Estimated by a model fitted to DFT

4H-SiC, complex of Sb occupying one C site and the H interstitial at nearest-neighbour separation; ML-predicted HSE06; binding energy of the neutral pair 2.81 eV
wurtzite GaN, 1NN complex of B substituting for Ga with Hf on the Ga sublattice; ML-estimated HSE06; binding energy (positive if they attract) (Fermi level at the conduction band's bottom) 0.16 eV